Mn2O5S in I41/amd; ML-r2SCAN+U; electron band mass 1.21 m0
NbMn2As3O12 in P1; ML-r2SCAN+U; electron band mass 3.0 m0
ZrHf5Ca5P2O22 in R32; ML-r2SCAN; electron band mass 2.26 m0
Cr3Mn3Sb2O16 in P-1; ML-r2SCAN+U; electron band mass 4.7 m0
Cu4HfSe4 in I-42m; ML-r2SCAN+rVV10; electron band mass 0.34 m0
CoSeBr7 in Pc; ML-r2SCAN+U+rVV10; electron band mass 5.1 m0
Li2Cu3Ge4O14 in C2/c; ML-r2SCAN; electron band mass 7.4 m0
MoBe15K2As2O20 in I4/m; ML-r2SCAN; electron band mass 6.5 m0
Li2CdTePb2O8 in I-42m; ML-r2SCAN; electron band mass 0.69 m0
HfSc4Si7O22 in Pmn21; ML-r2SCAN; electron band mass 7.8 m0
LiRbHPO3 in C2; ML-r2SCAN+rVV10; electron band mass 1.14 m0
PdBaS in Cmcm; ML-r2SCAN; electron band mass 0.57 m0
Ti2Br3I3 in Pm; ML-r2SCAN+U+rVV10; electron band mass 7.7 m0
LiTlTePt2S3 in P312; ML-r2SCAN; electron band mass 0.48 m0
C16H12N2MgO8S4 in P-1; ML-r2SCAN+rVV10; electron band mass 6.3 m0
Na2CdSnCl6 in R3; ML-r2SCAN+rVV10; electron band mass 0.93 m0
Ge4H9ClI2 in C2/c; ML-r2SCAN+rVV10; electron band mass 0.79 m0
NiSiO3 in Pnma; ML-r2SCAN+U; electron band mass 15.2 m0
C6H12Cl2O5 in C2/c; ML-r2SCAN+rVV10; electron band mass 6.4 m0
PtAl2V2Te7 in P3m1; ML-r2SCAN; electron band mass 1.61 m0
Ga3Sr5F19 in I4/m; ML-r2SCAN; electron band mass 0.59 m0
Co4Ti8Ta3F21 in P1; ML-r2SCAN+U; electron band mass 16.6 m0
CoCs3H6 in Fm-3m; ML-r2SCAN; electron band mass 0.92 m0
C11H17CdBr2N3 in P-1; ML-r2SCAN+rVV10; electron band mass 6.0 m0